Output of a DFT surrogate for possibly hypothetical materials.

Cu9 Ge8 Ni3 Zn4 [#97]
functional: ML-DFT-r2SCAN
reflectance (650 nm): 68.0 %

Mg2 Ni2 Sb3 [#166]
functional: ML-DFT-r2SCAN
reflectance (650 nm): 52.8 %